# Surrogate-model predictions

C2/m CuAl(001) on Immm Sr2PdO3(101) by ML-r2SCAN+rVV10 (remark: this method failed a lab check) → work of separation per unit area 1.94 J/m²